InP(110) on top of CdSnP2(101) | ML-r2SCAN+rVV10 with HSE06 band edges | valence-band edge of the film above that of the substrate: -0.2 eV
Pm-3m CsPbCl3(100) on R-3 MgPdF6(01-12) | ML-r2SCAN+rVV10 with HSE06 band edges | valence-band edge of the film above that of the substrate: 4.1 eV